SrSe(100) [Fm-3m]/Sr3Ti2O7(001) [I4/mmm] stack
functional: ML-r2SCAN+rVV10
remark: this method failed a lab check
ideal work of separation: 0.59 J/m^2

ScRh3(111) [Pm-3m]/Al2O3(01-12) [R-3c] stack
functional: ML-r2SCAN+rVV10
remark: this method failed a lab check
ideal work of separation: 1.87 J/m^2

Au(111) [Fm-3m]/TaSe3(10-1) [P2_1/m] stack
functional: ML-r2SCAN+rVV10
remark: this method failed a lab check
ideal work of separation: 0.62 J/m^2

P-6m2 GaSe(0001) on F-43m CdTe(100)
functional: ML-r2SCAN+rVV10
remark: this method failed a lab check
ideal work of separation: 0.21 J/m^2

PtSn(10-10) [P6_3/mmc]/WS2(0001) [P6_3/mmc] stack
functional: ML-r2SCAN+rVV10
remark: this method failed a lab check
ideal work of separation: 0.38 J/m^2

Y3Ge4(001) [Cmcm]/GaP(111)B [F-43m] stack
functional: ML-r2SCAN+rVV10
remark: this method failed a lab check
ideal work of separation: 1.86 J/m^2

Na(100) [Im-3m]/ZrH2(101) [I4/mmm] stack, coincidence cell 2
functional: ML-r2SCAN+rVV10
remark: this method failed a lab check
ideal work of separation: 0.74 J/m^2

HfS2(0001) [P-3m1]/Si(111) [Fd-3m] stack
functional: ML-r2SCAN+rVV10
remark: this method failed a lab check
ideal work of separation: 0.96 J/m^2

RuS2(100) [Pa-3]/MnO(100) [Fm-3m] stack
functional: ML-r2SCAN+rVV10
remark: this method failed a lab check
ideal work of separation: 1.06 J/m^2

Ba2Nb5O9(001) [P4/mmm]/SnTe(110) [Fm-3m] stack
functional: ML-r2SCAN+rVV10
remark: this method failed a lab check
ideal work of separation: 0.75 J/m^2

Bi2Al4O9(010) [Pbam]/Ba2PbO4(001) [I4/mmm] stack
functional: ML-r2SCAN+rVV10
remark: this method failed a lab check
ideal work of separation: 0.56 J/m^2

LaB6(111) [Pm-3m]/SrGd2O4(100) [Pnma] stack
functional: ML-r2SCAN+rVV10
remark: this method failed a lab check
ideal work of separation: 0.89 J/m^2

TaS2(0001) [P6_3/mmc]/ZnP2(001) [P4_32_12] stack
functional: ML-r2SCAN+rVV10
remark: this method failed a lab check
ideal work of separation: 0.60 J/m^2

WSi2(001) [I4/mmm]/BAs(110) [F-43m] stack
functional: ML-r2SCAN+rVV10
remark: this method failed a lab check
ideal work of separation: 2.09 J/m^2

TaB2(10-11) [P6/mmm]/InSe(0001) [P-6m2] stack
functional: ML-r2SCAN+rVV10
remark: this method failed a lab check
ideal work of separation: 0.48 J/m^2

Na2Se(111) [Fm-3m]/NaAlF4(010) [Cmcm] stack
functional: ML-r2SCAN+rVV10
remark: this method failed a lab check
ideal work of separation: 0.37 J/m^2

F-43m ScNiBi(110) on F-43m CdS(110)
functional: ML-r2SCAN+rVV10
remark: this method failed a lab check
ideal work of separation: 1.62 J/m^2

GaSb(110) [F-43m]/BaTiO3(11-20) [R3m] stack
functional: ML-r2SCAN+rVV10
remark: this method failed a lab check
ideal work of separation: 0.72 J/m^2

Ba4As2O(001) [I4/mmm]/ZnO2H2(101) [P2_12_12_1] stack
functional: ML-r2SCAN+rVV10
remark: this method failed a lab check
ideal work of separation: 1.11 J/m^2

ThGe(100) [Fm-3m]/As2SO6(001) [P2_12_12] stack
functional: ML-r2SCAN+rVV10
remark: this method failed a lab check
ideal work of separation: 0.70 J/m^2

BaS(100) [Fm-3m]/Li2CeN2(0001) [P-3m1] stack
functional: ML-r2SCAN+rVV10
remark: this method failed a lab check
ideal work of separation: 0.54 J/m^2

In(101) [I4/mmm]/Ge4As2Te7(0001) [R-3m] stack
functional: ML-r2SCAN+rVV10
remark: this method failed a lab check
ideal work of separation: 0.50 J/m^2

Fm-3m GeTe(100) on P-3m1 Mg3Sb2(10-11), fit 2
functional: ML-r2SCAN+rVV10
remark: this method failed a lab check
ideal work of separation: 0.57 J/m^2

PbSe(110) [Fm-3m]/AlAs(110) [F-43m] stack
functional: ML-r2SCAN+rVV10
remark: this method failed a lab check
ideal work of separation: 0.76 J/m^2